Machine-learning estimates, not calculations

We ran ML-estimated DFT (r2SCAN) on diffusion of Ti-site Ca via Ti vacancies in rutile TiO<sub>2</sub> (net charge -6) and found that its migration barrier is 1.88 eV.